Rough figures, taken from calculations and perturbed at random.

Approximate DFT-r2SCAN predicts the transfer energy from bulk Ge to bulk Si0.5Ge0.5 for substitutional Bi on Ge or Si sites at the Si0.5Ge0.5/Ge(001) interface (1.55 x 10^14 cm^-2) (remark: the alloy is an ordered stand-in) to be -0.01 eV.
Based on approximate DFT-r2SCAN, the solute energy within In0.5Ga0.5P referenced to that within GaAs for Fe in place of Ga or In at the interface of In0.5Ga0.5P on GaAs(001) (1.56×10¹⁴ per cm²) is estimated at -0.13 eV.
The transfer energy from bulk Si to bulk Si0.75Ge0.25 obtained with approximate DFT-HSE06 for C in place of Ge or Si at the interface of Si0.75Ge0.25 on Si(110) (1.19×10¹⁴ per cm²) (remark: the alloy is an ordered stand-in) is about -0.2 eV.
In the case of Na as an interstitial at the interface of GaAs on Ge(110) (1.46×10¹⁴ per cm²), the transfer energy from bulk Ge to bulk GaAs from approximate DFT-HSE06 is about -0.05 eV.
If you need the transfer energy from bulk Si to bulk Si0.5Ge0.5 for H_i at the Si0.5Ge0.5/Si(110) heterointerface (1.19 x 10^14 cm^-2) (remark: the alloy is an ordered stand-in), approximate DFT-HSE06 gives -0.05 eV.
The solute energy within AlAs referenced to that within GaAs for the O-on-As substitutional defect at the interface of AlAs on (001)-oriented GaAs (1.56 x 10^14 cm^-2) (remark: a nearly equal site gives another shift), according to approximate DFT-r2SCAN, is about -1.0 eV.
For the E(impurity in Ge) − E(impurity in Si) of the Br interstitial at the interface between Ge and the Si(110) substrate (1.59 x 10^14 cm^-2) (remark: another sort of site lies lower), approximate DFT-r2SCAN yields about -0.18 eV.
Method: approximate DFT-r2SCAN; property: solute energy within Al0.5Ga0.5As referenced to that within GaAs; structure: Te in place of As at the interface of Al0.5Ga0.5As on GaAs(001) (1.56×10¹⁴ per cm²); value: 0.01 eV.
The solute energy within Al0.25Ga0.75As referenced to that within GaAs obtained with approximate DFT-r2SCAN for H_i at the Al0.25Ga0.75As/GaAs(001) heterointerface (1.56 x 10^14 cm^-2) is -0.16 eV.
Our approximate DFT-HSE06 estimate of the solute energy within Al0.25Ga0.75As referenced to that within GaAs for Cd incorporated on Al or Ga sites at the Al0.25Ga0.75As/GaAs(001) heterojunction interface (1.56 x 10^14 cm^-2) is 0.05 eV.
The short answer is that the approximate DFT-r2SCAN solute energy within Al0.25Ga0.75As referenced to that within GaAs for Cd incorporated on Al or Ga sites at the Al0.25Ga0.75As/GaAs(001) heterojunction interface (1.56 x 10^14 cm^-2) is 0.05 eV.
[approximate DFT-r2SCAN] The solute energy within Al0.25Ga0.75As referenced to that within GaAs for B incorporated on Al or Ga sites at the Al0.25Ga0.75As/GaAs(001) heterojunction interface (1.56 x 10^14 cm^-2) is 0.00 eV.
Property: E(impurity in Ge) − E(impurity in Si); system: substitutional C on Ge or Si sites at the Ge/Si(111) interface (1.95 x 10^14 cm^-2); approximate DFT-r2SCAN value: 0.18 eV.
Modelling Ga in place of Ge or Si at the interface of Si0.75Ge0.25 on Si(110) (1.19×10¹⁴ per cm²) (remark: the alloy is an ordered stand-in) with approximate DFT-r2SCAN, one finds that the transfer energy from bulk Si to bulk Si0.75Ge0.25 is -0.05 eV.
Our approximate DFT-r2SCAN estimate of the transfer energy from bulk Si to bulk Si0.5Ge0.5 for substitutional B on Ge or Si sites at the Si0.5Ge0.5/Si(110) interface (1.19 x 10^14 cm^-2) (remark: the alloy is an ordered stand-in) is about -0.23 eV.
According to approximate DFT-r2SCAN, the solute energy within In0.5Al0.5As referenced to that within In0.5Ga0.5As for Si in place of Al, Ga or In at the interface of In0.5Al0.5As on In0.5Ga0.5As(001) (1.44×10¹⁴ per cm²) equals about 0.28 eV.
